At the ML-r2SCAN meta-GGA level, iron-rhodium-boron metallic glass (52 at.% Fe, 30 at.% Rh and 18 at.% B) (remark: a learned potential made the glass) shows a formation energy relative to the pure elements of -0.03 eV atom⁻¹.

At the ML-DFT (PBEsol) level, CaLa5AlAsN2 (R3m) shows a K0 of 58 GPa.

According to ML-r2SCAN meta-GGA, a neutral aluminum vacancy defect (Vac_Al) in LaAlSn (I41md) (Al-rich) has an energy of formation of 0.43 eV.

According to ML-r2SCAN+rVV10 with HSE06 band edges, substitutional lithium on the magnesium site (Li_Mg) in CaMgZn2Hg2Te6 (Cc) (remark: further charges may be stable) has a (+1/0) donor level above the valence band of 0.07 eV.

According to ML-r2SCAN+U, LaCo2AlO5 (Cmcm) has a ΔHf of -2.55 eV atom⁻¹.

According to ML-r2SCAN+rVV10, a ZnMo3Se4(101) slab (P-1) has a surface energy σ of 0.48 J m⁻².

According to ML-r2SCAN meta-GGA, a neutral rhodium vacancy defect (Vac_Rh) in Rh2Sc5Cu (I4/mmm) (Rh-rich) has an energy of formation of 2.68 eV.

At the ML-HSE06 hybrid DFT level, HfTe2S6 (C2/m) shows a predicted bandgap energy of 1.45 eV.

According to ML-r2SCAN+rVV10 with HSE06 band edges, substitutional chlorine on the selenium site (Cl_Se) in AgBiP2Se6 (R-3) (in the growth that favours it most) (remark: further charges may be stable) has a ΔHf (EF = E_VBM + Eg/2) of 0.94 eV.

According to ML-r2SCAN meta-GGA, Ni2BiNbO6 (Cmc21) has a static dielectric constant κ of 23.8.

At the ML-HSE06 hybrid DFT level, substitutional titanium on the lanthanum site (Ti_La) in SrLaMnNbO6 (Pc) (remark: further charges may be stable) shows a (+1/0) donor level above the valence band of 2.48 eV.

At the ML-r2SCAN with HSE06 band edges level, Ca vacancy in Ca2ZrO3 (P21/m) (in the growth that favours it most) (remark: further charges may be stable) shows a ΔHf (EF = E_VBM + Eg/2) of 0.15 eV.

According to ML-r2SCAN+U, the (0001) surface of Ni2Mo3O8 (R-3m) has an ionization potential of 5.07 eV.

At the ML-r2SCAN meta-GGA level, Ti4Pt2Al (R-3m) shows a predicted bandgap energy of 0.00 eV.

At the ML-r2SCAN meta-GGA level, Hf5Te8 (C2/m) shows a room-temperature resistivity of 112 μΩ cm.

According to ML-r2SCAN meta-GGA, an Er2Hf2O7(100) slab (Fd-3m) has a surface energy σ of 1.65 J m⁻².

At the ML-r2SCAN meta-GGA level, LiAu4InSn6 (R3m) shows a predicted bandgap energy of 0.00 eV.

At the ML-r2SCAN+rVV10 level, a-Sc-Ge-Zr-Si-O (cation ratio Sc:Ge:Zr:Si = 57:23:16:4) (remark: a learned potential made the glass) shows a mass per unit volume of 4.23 g/cm³.

According to ML-r2SCAN meta-GGA, an ordered Ga0.25Al0.75N(110) slab (Pmn21) (from the bulk band edges) has an ionization potential of 6.17 eV.

At the ML-r2SCAN meta-GGA level, CaAg on top of SiGe(001) shows a γ_int of -0.31 J m⁻².

At the ML-HSE06 hybrid DFT level, ZnSiP2 (Pna21) shows a predicted bandgap energy of 2.18 eV.

According to ML-r2SCAN+U, ordered GdThAl0.6Ga0.4O5 (P-1) has a ΔHf of -3.65 eV atom⁻¹.

At the ML-r2SCAN meta-GGA level, Mg2Bi2Zn (Immm) shows a room-temperature resistivity of 56 μΩ cm.

At the ML-r2SCAN+rVV10 level, Pm-3m TbHg(100) on I-42d AgGaTe2(110), fit 2 (remark: this method failed a lab check) shows a work of interfacial separation of 2.22 J m⁻².

According to ML-HSE06 hybrid DFT, Ge13H16N2O (P-1) has a predicted bandgap energy of 2.18 eV.

At the ML-r2SCAN meta-GGA level, BaPdNp2S4 (Cmcm) shows a predicted bandgap energy of 0.00 eV.

At the ML-r2SCAN with hybrid band edges level, the single-layer MoTe2–a-Be0.6Zr0.4O1.4 interface (remark: a learned potential made the glass; this method failed a lab check) shows an electron injection barrier of 2.09 eV.

At the ML-r2SCAN+rVV10 level, Zn3In2GaP3Te3 (Pmm2) shows a K0 of 62 GPa.

At the ML model of a learned potential level, amorphous Mg68Si24Ti8 oxynitride with 36% N shows a density (d) of 2.98 g/cm³.

According to ML-r2SCAN with hybrid band edges, the GaN–a-La0.7B0.3O1.5 interface (remark: a learned potential made the glass; this method failed a lab check) has an electron injection barrier of 2.17 eV.

At the ML-r2SCAN with HSE06 band edges level, substitutional arsenic on the selenium site (As_Se) in ordered ZnSe0.25S0.75 (R3m) (in the growth that favours it most) (remark: further charges may be stable) shows a ΔHf (EF = E_VBM + Eg/2) of 0.40 eV.

According to ML-r2SCAN+U, a KMnP2O7(010) slab (P21/c) (from the bulk band edges) has an ionization potential of 6.71 eV.